Estimates, from a fitted model

# ML-estimated lattice constant c [nm]; ML-estimated energy of formation [eV/at.]
ruthenium lead oxide (RuPbO₄) (I4₁/amd): 0.741 -1.10
P6₃ CrSb₃TeO₉: 1.021 -1.56
P4/nmm YFeSeSO: 1.766 -1.91
lithium calcium aluminum hydride (LiCaAlH₆) (P321): 0.688 -0.35
P6̄m2 Ba₅C₅Sn: 0.885 -0.21
P63/mmc Mn3Ga9Si: 0.591 -0.19
cobalt thallium fluoride (CoTlF₄) (P4/mmm): 0.824 -2.09
Mn₀.₆Ru₀.₄ intermetallic (P6₃/mmc): 0.806 -0.10
Zr₃V₂ intermetallic (I4/mcm): 0.842 -0.05
cesium bismuth copper selenide (Cs₂BiCu₂Se₄) (P4₂/mcm): 1.482 -0.72
P4/nmm CuSb2Rh: 0.630 -0.36
strontium manganese fluoride (Sr₂MnF₆) (P3̄m1): 0.813 -3.78
mercury gallium copper sulfide (Hg₂GaCuS₄) (I4̄2m): 1.091 -0.46
P4mm PbHf₀.₆₆Ti₀.₃₄Fe₀.₀₀₉O₃: 0.568 -2.64
P4/mmm ErBa2ClO4: 1.081 -3.00
R3̄m CoAg₂Se₂O₆: 1.574 -0.83
Mn₂GaW₃ intermetallic (P6₃/mmc): 0.627 -0.03
holmium molybdenum phosphide (Ho₀.₉₁Mo₁.₀₉P) (P6̄2m): 0.4977 -0.94
strontium cadmium vanadium oxide (SrCd₂V₂O₈) (R3̄): 1.193 -2.33
lanthanum copper arsenide (LaCuAs₂) (P4/nmm): 1.042 -0.93
Re₀.₉₅Fe₀.₀₅ intermetallic (P6₃/mmc): 0.731 -0.04
P3 K5CrP2O8F2: 0.740 -2.61
barium lanthanum cadmium selenide (BaLa₂CdSe₅) (I4/mcm): 1.365 -1.94
P3 BaSi₄O₉: 0.920 -3.21
P-3m1 VI1.96F0.04: 0.725 -0.82
iron barium oxide (Fe₀.₈Ba₀.₂O) (P6₃mc): 0.846 -1.81
lithium bismuth oxide (Li₂BiO₃) (P321): 0.808 -1.70
R3̄ TlAsI₆: 1.683 -0.22
gold lanthanum silicide (Au₃La₁₆Si₁₀) (P6̄2m): 0.757 -0.76
cesium niobium hydride (Cs₂NbH₆) (P3̄m1): 0.610 -0.27
strontium calcium copper oxide (Sr₀.₈Ca₀.₂CuO₂) (P4/mmm): 0.563 -1.96
P4/mbm Sr2SnGe2: 0.4755 -0.61